Estimates, from a fitted model

# ML-estimated bandgap [eV]; ML-estimated energy of formation [eV/atom]; ML-estimated Debye temperature θ_D [K]; ML-estimated thermal conductivity κ [W/m·K]; ML-estimated tensile modulus [GPa]
AuHg$_7$S$_6$Cl$_5$ = 2.23 -0.45 133 0.448 30
NaLaMgSe3 = 2.92 -1.76 234 1.33 56
ClMnS$_2$Ga (Pnma, #62) = 2.89 -1.16 240 2.06 46
ErSc(FeO$_3$)$_2$ = 1.83 -2.83 526 4.54 220
CuSbPbS2.2Se0.8 = 1.11 -0.37 200 0.53 46
Cd$_3$AsSe$_4$Br = 2.18 -0.55 171 0.62 36
EuTaMn$_2$O$_6$ = 2.02 -2.83 394 2.80 170
HfNa$_4$Se$_4$ = 2.67 -1.37 182 1.12 25